Surrogate-model predictions for real and hypothetical materials (not simulated directly).

1. AgCdScI6 (P-31c): ML-r2SCAN+rVV10 shifted to the HSE06 gap ideal solar cell efficiency for a 0.5 μm thick absorber with direct absorption only 4 %
2. Sr5Hf2N6 (P-1): ML-r2SCAN shifted to the HSE06 gap ideal solar cell efficiency for a 0.5 μm thick absorber with direct absorption only 7 %
3. Sr3GeBr2 (Immm): ML-r2SCAN+rVV10 shifted to the HSE06 gap ideal solar cell efficiency for a 0.5 μm thick absorber with direct absorption only 12 %
4. CsSeO2Br (P21/m): ML-r2SCAN+rVV10 shifted to the HSE06 gap ideal solar cell efficiency for a 0.5 μm thick absorber with direct absorption only 7 %
5. ThSn6Ru4Te6 (R-3): ML-r2SCAN shifted to the HSE06 gap ideal solar cell efficiency for a 0.5 μm thick absorber with direct absorption only 23 %
6. Ti2Ga3Se3S8 (C2/m): ML-r2SCAN+rVV10 shifted to the HSE06 gap ideal solar cell efficiency for a 0.5 μm thick absorber with direct absorption only 22 %
7. GaTi2SbO8 (Cmmm): ML-r2SCAN shifted to the HSE06 gap ideal solar cell efficiency for a 0.5 μm thick absorber with direct absorption only 0 %
8. Na2CdSnSe2S2 (P63/mmc): ML-r2SCAN+rVV10 shifted to the HSE06 gap ideal solar cell efficiency for a 0.5 μm thick absorber with direct absorption only 18 %
9. Na4Sc3PuS8 (R-3m): ML-r2SCAN shifted to the HSE06 gap ideal solar cell efficiency for a 0.5 μm thick absorber with direct absorption only 21 %
10. Ca4SnFe3Si10O30 (P1): ML-r2SCAN+U shifted to the HSE06 gap ideal solar cell efficiency for a 0.5 μm thick absorber with direct absorption only 1 %
11. Pt2GeO6 (C2/m): ML-r2SCAN+rVV10 shifted to the HSE06 gap ideal solar cell efficiency for a 0.5 μm thick absorber with direct absorption only 1 %
12. C14H20BN (P4/nmm): ML-r2SCAN+rVV10 shifted to the HSE06 gap ideal solar cell efficiency for a 0.5 μm thick absorber with direct absorption only 0 %